Estimates, from a fitted model

For each compound: ML-estimated atomic volume [Å³]; ML-estimated highest phonon frequency ω_max [wavenumbers]
Al6Na4O17Si3: 11.92 1100
H3KSn: 19.42 1600
RbMnO [I4/m]: 21.1 470
EuGe2Ir2: 18.23 270
YbCo2AgP6O19: 12.52 1300
Al0.08Zn10.92Rh2: 14.44 280
SbH8C2FO4N4: 9.75 3600
NiO7SrV2: 12.92 960
B7ErSi3: 10.61 1000
Cu3Sb0.93Ge0.07Se4: 22.5 220
LiMnO8W2: 11.23 940
BaDy2Se4: 28.4 200
CoF6MgMn: 11.94 560
Ag5P(S2Br)2: 22.4 520
Ge2K2O6Zn: 15.22 860
GdPdZn: 19.87 190